Co₂AgZn₉ (P4/mmm); ML-r²SCAN; formation energy 0.0 eV/atom